The numbers that follow are not calculations or measurements: all are machine-learned estimates of what the specified method would give. Some random noise has been added.

When the Sc interstitial at the junction of Ni3Si and Ge(001) (remark: an idealized interface) is treated with surrogate r2SCAN, the dopant segregation energy (best interface site relative to the semiconductor interior, negative if the interface is preferred) is -2.6 eV.
The surrogate r2SCAN prediction for the work of separation after relaxation of Nb(110) on CrB-type NbB(111) with Ti impurities at 4.0e14 cm⁻² where the two meet (remark: not checked against measurements) is 3.08 J/m2.
At the surrogate HSE06 level, the pair binding energy (neutral charge states, negative if unbound) for an extra Hf atom between lattice sites with Se occupying one As site as its nearest neighbour in zinc-blende AlAs is -0.01 eV.
Surrogate r2SCAN+rVV10 puts the work of separation after relaxation for W(110) on C-ended ζ-Fe2N-type W2C(110) with 5.6e14 atoms/cm² of S trapped beneath the film (remark: this method has passed no lab check, and failed one on pairs that react) at 0.9 J/m².
For the In(101)/Al-ended Ti2AlN(0001) (211 MAX structure) junction incorporating 8.7e14 Mg atoms per square centimetre (remark: not checked against measurements), we find the surrogate r2SCAN relaxed separation energy per unit area to be about 1.29 J/m².
The entry for interstitial N located at the Si(110)/Pb boundary (remark: an idealized interface) records the surrogate r2SCAN bulk-to-interface segregation energy as -1.0 eV.
Property: association energy (energy released on pairing, with all species neutral); system: monolayer MoSe2 in which the V_Se defect has captured an added Ag atom on top of the layer; surrogate HSE06 value: 2.7 eV.
For a system consisting of substitutional Mg on the Si site at the Si(111) face beneath a layer of WC (remark: an idealized interface), the surrogate r2SCAN segregation energy (dopant energy at the best interface site minus that inside the semiconductor) is -3.80 eV.
For the interface between Ru(0001) and Ta2O5(100) (B-type pentoxide structure) containing F at a dose of 6.2e14 cm^-2 (remark: not checked against measurements), the surrogate r2SCAN interfacial work of separation is about 0.8 J/m².
